Surrogate-model predictions

According to ML-estimated r2SCAN+rVV10, tetragonal platinum manganese (101) deposited on tetragonal cobalt distannide (110) has a work of separation (WoS) of 2.7 J/m^2.
According to ML-estimated r2SCAN+rVV10, cubic ErMg(111) deposited on tetragonal pentamolybdenum trisilicide (101) has a work of separation (WoS) of 3.4 J/m^2.
At the ML-estimated r2SCAN+rVV10 level, tetragonal tribarium silicate (112) deposited on rhombohedral indium fluoride (10-14) shows a work of separation (WoS) of 1.3 J/m^2.
According to ML-estimated r2SCAN+rVV10, cubic TiRu(111) deposited on cubic platinum(100) has a work of separation (WoS) of 5.7 J/m^2.
At the ML-estimated r2SCAN+rVV10 level, tetragonal tin(101) deposited on orthorhombic ScAlN2(010) [wurtzite (10-10)] (remark: this method failed a lab check: work of separation) shows a work of separation (WoS) of 1.6 J/m^2.
At the ML-estimated r2SCAN+rVV10 level, cubic gold(100) deposited on orthorhombic ZrPtGe(100) shows a work of separation (WoS) of 3.6 J/m^2.
At the ML-estimated r2SCAN+rVV10 level, cubic potassium(110) deposited on tetragonal scandium vanadate (101) (remark: this method failed a lab check: work of separation) shows a work of separation (WoS) of 1.1 J/m^2.
At the ML-estimated r2SCAN+rVV10 level, cubic rhodium(100) deposited on tetragonal NbGa3(112) shows a work of separation (WoS) of 4.8 J/m^2.
According to ML-estimated r2SCAN+rVV10, cubic silver(110) deposited on hexagonal magnesium(0001) has a work of separation (WoS) of 1.8 J/m^2.
At the ML-estimated r2SCAN+rVV10 level, cubic bismuth ruthenate (111) deposited on trigonal CaZn2As2(0001) (remark: this method failed a lab check: work of separation) shows a work of separation (WoS) of 0.9 J/m^2.
According to ML-estimated r2SCAN+rVV10, P4/nmm SnO(001) on R-3m RbLaO2(0001) has a work of separation (WoS) of 0.2 J/m^2.
According to ML-estimated r2SCAN+rVV10, hexagonal Hf3Al3C5(0001) deposited on cubic rubidium hydride (110) (remark: this method failed a lab check: work of separation) has a work of separation (WoS) of 1 J/m^2.
At the ML-estimated r2SCAN+rVV10 level, the interface between osmium(0001) and ruthenium dioxide (101) (remark: this method has passed no lab check, and failed one on pairs that react) shows an interfacial cleavage energy of 3 J/m^2.
At the ML-estimated r2SCAN+rVV10 level, Fd-3m YIr2(110) on Fd-3m Si(100) (remark: this method failed a lab check: work of separation) shows a work of separation (WoS) of 4.1 J/m^2.
At the ML-estimated r2SCAN+rVV10 level, hexagonal nickel arsenide (10-11) deposited on tetragonal niobium arsenide (103) shows a work of separation (WoS) of 1.9 J/m^2.
According to ML-estimated r2SCAN+rVV10, cubic TiIr3(110) deposited on hexagonal copper scandium oxide (11-20) (remark: this method failed a lab check: work of separation) has a work of separation (WoS) of 2.2 J/m^2.